Output of a DFT surrogate for materials that may not exist (not first-principles results).

Task: estimate the ML-r2SCAN+rVV10 result for PbSn7Te8 [R3m].
Answer: hole effective mass mp* 0.129 mₑ

Q: What does ML-r2SCAN give for Li3In [I4/mmm]?
A: The electrical resistivity at 300 K is 13.8 μΩ-cm.

Q: What does ML-r2SCAN with HSE06 band edges give for Cr3B4 on ZnSe(110) (remark: this method failed a lab check)?
A: The Schottky barrier height for electrons is 0.78 eV.

Q: What does ML-r2SCAN+rVV10 give for Co(0001)/orthorhombic perovskite-structured LaScO3(001) (remark: this method failed a lab check)?
A: The work of separation (WoS) is 1.55 J m-2.

Task: estimate the ML-r2SCAN+rVV10 result for amorphous Zr48Al30Ni22 oxide (remark: a learned potential made the glass).
Answer: material density 4.90 g cm⁻³

Task: estimate the ML-r2SCAN+rVV10 result for Bi(0001)/zabuyelite-structured Li2CO3(001) (remark: this method failed a lab check).
Answer: work of separation (WoS) 0.22 J m-2

Task: estimate the ML-HSE06+SOC result for the Ge0.09375Si0.90625–GaSb0.4375P0.5625 heterointerface on GaAs(110) (remark: this method failed a lab check).
Answer: conduction-band edge of GaP0.5625Sb0.4375 above that of Si0.90625Ge0.09375 0.52 eV

Task: estimate the ML-r2SCAN result for a Ta2Ni contact to GaSb(100).
Answer: interface energy 0.82 J m-2